* Be12ZnNi2B6 [P21/m], (101) surface: ML-DFT (r2SCAN) surface formation energy 1.70 J/m²
* (22-3) MgGeAsP surface [No. 9]: ML-r2SCAN+rVV10 surface formation energy 0.89 J/m²